# Estimates from a network trained on simulations for known or invented materials

Formula; Symmetry; Functional; Estimated band gap [eV]
MnSnCl4; R3m; ML-HSE06 hybrid DFT; 3.89
ZnHf8N4; I4/m; ML-HSE06 hybrid DFT; 0.00